Machine-learning estimates, not calculations

ZnTe (F-43m), Zr(i) carrying total charge +2, zinc-blende by surrogate r2SCAN → migration enthalpy 1.42 eV
anatase (TiO2), single Nb atom replacing Ti as a nearest neighbour of substitutional Li on the Ti site by surrogate HSE06 → energy released by the reaction Li_Ti(-3) + Nb_Ti(+1) → Li_Ti–Nb_Ti(-2) 0.38 eV
rhombohedral LaAlO3, C_La-Mo_La pair by surrogate HSE06 (remark: shallow levels aren't counted) → +2/0 charge-state transition energy above the VBM 3.24 eV
sinoite (Si2N2O), Zn on the Si site beside Be substituting for Si by ML-predicted HSE06 → complex binding energy for total charge -4 -2.19 eV
C (Fd-3m), iron atom at an interstitial site next to a N_i interstitial by ML-predicted HSE06 → charge-conserving binding energy for Fe_i(+1) + N_i(-1) → Fe_i–N_i(0) 3.67 eV
wurtzite ZnO, O_Zn-P_O complex by estimated HSE06 (remark: shallow levels aren't counted) → depth of the +1/0 level below the CBM 0.86 eV
ZrSiO4 (I41/amd), Sn(i) with charge 0, zircon-type by ML-predicted r2SCAN → hopping barrier for long-range diffusion 0.42 eV
4H-SiC, complex of substitutional scandium on the silicon sublattice and an extra, interstitial hydrogen atom by surrogate HSE06 → binding energy for all-neutral constituents 3.55 eV
fluorite CaF2, -1 state of mobile interstitial Ga by ML-predicted HSE06 → long-range migration barrier 0.72 eV
AlN, +2 state of mobile interstitial Mn, wurtzite by surrogate r2SCAN → migration enthalpy 1.97 eV
WS2 (P63/mmc), P migration by the interstitial mechanism, bulk 2H, charge +1 by surrogate HSE06 → migration barrier 1.01 eV
wurtzite GaN (P63mc), nearest-neighbor pair of a V_N vacancy and Mg substituting for Ga by ML-estimated HSE06 → pair binding energy for a Fermi level at the valence band's top 1.5 eV
corundum (Al2O3), nearest-neighbour configuration of Hf at a site normally held by Al and one Li atom in an interstitial position by surrogate HSE06 (remark: shallow levels aren't counted) → -1/-2 level relative to the VBM 7.91 eV
zircon-type HfSiO4, 1NN complex of a single N interstitial with Zn on the Si sublattice by estimated HSE06 (remark: shallow levels aren't counted) → 0/-1 thermodynamic level below the CBM 4.3 eV
A-type La2O3, Be at a site normally held by La adjacent to Ge occupying one La site by surrogate HSE06 (remark: shallow levels aren't counted) → E(-4/-5) − E_VBM 5.3 eV
Hf0.5Zr0.5O2 in hafnia's polar orthorhombic form, with Hf and Zr in alternate (001) planes, F substituting for O paired with K replacing a Zr atom by estimated HSE06 (remark: shallow levels aren't counted) → 0/-2 charge-state transition energy above the VBM 1.62 eV
bulk 2H-MoS2, 1NN complex of a single H interstitial with substitutional Al on the Mo site by estimated HSE06 (remark: shallow levels aren't counted) → transition level above valence band (-1/-2) 0.78 eV
2H-WSe2 (P63/mmc), Ga on the Se sublattice directly beside interstitial Li by ML-predicted HSE06 (remark: shallow levels aren't counted) → ε(0/-1) measured down from the conduction band edge 0.61 eV
cubic ZnSe, K_i-Zn_i pair by ML-estimated HSE06 → neutral complex dissociation energy 0.26 eV
monoclinic HfO2, P in interstitial configuration in the +1 charge state by ML-r2SCAN → kinetic barrier to long-range diffusion 2.33 eV
rutile GeO2 (P42/mnm), Li_Ge-Mg_Ge pair by estimated HSE06 (remark: shallow levels aren't counted) → -4/-5 ionization level above the VBM 3.03 eV
As1 Ga1, pair made of a Ba-for-Ga substitution and a vanadium interstitial by ML-estimated DFT-HSE06 → pair binding energy (positive means attraction) for (Ba_Ga-vanadiumᵢ)× formed from Ba_Ga′ + vanadiumᵢ• 0.66 eV
tetragonal SrTiO3, nearest-neighbor pair of a K interstitial and Sr in place of one O atom by ML-predicted HSE06 → complex binding energy, Sr_O(+4) + K_i(+1) → Sr_O–K_i(+5) -0.24 eV
zinc-blende InP, Si on In's site next to interstitial Mn by ML-HSE06 → binding energy of the neutral pair 0.15 eV